- Sb in the Ni matrix (T = 500 K): ML-r²SCAN free energy of grain boundary segregation -0.8 eV
- K in the Pd matrix (T = 800 K): ML-r²SCAN free energy of grain boundary segregation -0.9 eV
- Ga in the Cu matrix (T = 450 K): ML-r²SCAN free energy of grain boundary segregation -0.2 eV
- Te in the Al matrix (T = 550 K): ML-r²SCAN free energy of grain boundary segregation -1.1 eV
- V in Al at 700 K: ML-r²SCAN free energy of grain boundary segregation -0.2 eV
- Na in the Rh matrix (T = 900 K): ML-r²SCAN free energy of grain boundary segregation -0.7 eV
- F in the Au matrix (T = 550 K): ML-r²SCAN free energy of grain boundary segregation -0.5 eV
- Mn in Ni at 700 K: ML-r²SCAN free energy of grain boundary segregation -0.2 eV
- K in Rh at 600 K: ML-r²SCAN free energy of grain boundary segregation -1.7 eV
- Fe in W at 900 K: ML-r²SCAN free energy of grain boundary segregation -0.9 eV
- F in the Ni matrix (T = 800 K): ML-r²SCAN free energy of grain boundary segregation -1.4 eV
- N in the Ni matrix (T = 600 K): ML-r²SCAN free energy of grain boundary segregation -0.9 eV
- Zn in the Al matrix (T = 750 K): ML-r²SCAN free energy of grain boundary segregation -0.2 eV
- Te in Cu at 700 K: ML-r²SCAN free energy of grain boundary segregation -0.9 eV
- Te in the Cu matrix (T = 650 K): ML-r²SCAN free energy of grain boundary segregation -0.9 eV
- F in the Ni matrix (T = 550 K): ML-r²SCAN free energy of grain boundary segregation -1.5 eV